Surrogate-model predictions

At the ML-predicted HSE06 level, Ca on Al's site next to P on N's site in wurtzite AlN (remark: shallow levels aren't counted) shows a transition level for +5/+4 relative to the VBM of 0.31 eV.
According to ML-estimated HSE06, the Na-on-Ce substitution adjacent to a single Zr atom replacing Ce in ceria (CeO2) (Fm-3m) (remark: shallow levels aren't counted) has a thermodynamic charge transition level (+1/0) from the valence band of 0.75 eV.
At the ML-predicted HSE06 level, the Cl_i-H_i pair in α-Al2O3 (remark: shallow levels aren't counted) shows a +1/0 thermodynamic level (from VBM) of 3.48 eV.
At the estimated HSE06 level, substitutional In on the Be sublattice next to Y in place of one Be atom in wurtzite BeO (remark: shallow levels aren't counted) shows a thermodynamic -1/-2 level above the valence band of 8.44 eV.